BiTiMg8Rb2Sb4 (C2) by ML-r2SCAN+rVV10 -> electron effective mass m* 1.19 mₑ
WRhBa2O8 (Pm) by ML-DFT (r2SCAN) -> electron effective mass m* 8.2 mₑ
Ca3Li4Ge2N6 (C2/m) by ML-DFT (r2SCAN) -> electron effective mass m* 0.49 mₑ
Dy2Ge5PtO15 (Fdd2) by ML-DFT (r2SCAN) -> electron effective mass m* 3.8 mₑ
Tm2MgSe4 (Pnma) by ML-DFT (r2SCAN) -> electron effective mass m* 0.60 mₑ
MgBaO2 (Pnma) by ML-r2SCAN+U -> electron effective mass m* 0.55 mₑ
WMoSe6 (Amm2) by ML-DFT (r2SCAN) -> electron effective mass m* 0.72 mₑ
ordered In0.5Ga0.5Sb (I-42d) by ML-r2SCAN+rVV10 -> electron effective mass m* 0.050 mₑ